{"formula": "diyttrium carbide contact on indium arsenide (110)", "xc": "ML-r²SCAN", "interfacial energy per unit area (γ_int) [J m-2]": -1.87}